Approximate values: calculated results with some random noise added.

Within the approximate HSE06 approximation, the transition level above valence band (+2/0) for O on N's site next to Si on Al's site in wurtzite AlN (P63mc) takes the value about 3.9 eV.
For O replacing F next to O replacing F in fluorite CaF<sub>2</sub>, the approximate PBE0 transition level above valence band (+2/+1) is 2.8 eV.
The value we adopt for the approximate PBE0 transition level above valence band (+2/+1) of Si replacing B next to the N vacancy in zinc-blende BN is about 2.5 eV.
The transition level above valence band (+2/+1) for Li replacing Al next to Y replacing Al in wurtzite AlN (#186) (remark: the host may rearrange around Li_Al–Y_Al(+2); the host may rearrange around Li_Al–Y_Al(+1)), according to approximate r2SCAN, is -0.06 eV.
At the approximate PBE0 level, the transition level above valence band (+7/+5) for C replacing O next to Ta replacing Zr in m-ZrO<sub>2</sub> (remark: the host may rearrange around C_O–Ta_Zr(+7); C_O–Ta_Zr(+7) may not be converged) is about 2.61 eV.
The transition level above valence band (-1/-2) obtained with approximate PBE0 for F on O's site next to Hf on Al's site in α-Al2O3 (R-3c) is about 7.57 eV.
The approximate PBE0 prediction for the transition level above valence band (+3/-1) of Al on Sn's site next to N on O's site in rutile SnO2 (P42/mnm) (remark: Al_Sn–N_O(+3) has rearranged away from the named sites) is about 2.1 eV.
The short answer is that the approximate HSE06 transition level above valence band (0/-1) for La replacing Hf next to Sr replacing Hf in HfZrO<sub>4</sub> (#7, ordered alloy structure) (remark: the host may rearrange around La_Hf–Sr_Hf(-1)) is 1.0 eV.
